Estimated by a model fitted to DFT

surrogate r²SCAN+rVV10 predicts that hexagonal ThNi2 (10-10) on cubic Al (110) has a work of separation of 4.54 J/m². surrogate r²SCAN+rVV10 gives Ga (010)/Ga-terminated Ti2GaC (0001) (remark: this method has passed no lab check, and failed one on pairs that react) a work of separation of 2.13 J/m². surrogate r²SCAN+rVV10 gives orthorhombic FeSe2 (001) on rhombohedral La4Ti3O12 (01-12) a work of separation of 0.71 J/m². surrogate r²SCAN+rVV10 predicts that cubic CoGa (110) on orthorhombic Ga (001) has a work of separation of 2.13 J/m². surrogate r²SCAN+rVV10 predicts that cubic Cu3VS4 (110) on cubic SrTiO3 (110) has a work of separation of 0.85 J/m². surrogate r²SCAN+rVV10 predicts that Fm-3m NaI(100) on I213 Hg3S2Cl2(100) has a work of separation of 0.47 J/m². surrogate r²SCAN+rVV10 predicts that tetragonal NbP (001) on cubic CsH (100) (remark: this method failed a lab check: work of separation) has a work of separation of 1.09 J/m². surrogate r²SCAN+rVV10 predicts that Hf(0001) on MoSi2(101) (molybdenum disilicide structure) (remark: this method has passed no lab check, and failed one on pairs that react) has a work of separation of 4.19 J/m².